Task: estimate the ML-r2SCAN result for monoclinic Bi<sub>4</sub>Ir<sub>15</sub>O<sub>14</sub>P<sub>2</sub> (Pm) (remark: without LO-TO splitting).
Answer: highest phonon wavenumber at q = 0 (without LO–TO splitting) 811 1/cm

Q: What does ML-r2SCAN+rVV10 give for Ba2Bi2O2Te3 (C2/m) (remark: without LO-TO splitting)?
A: The highest phonon wavenumber at q = 0 (without LO–TO splitting) is 528 1/cm.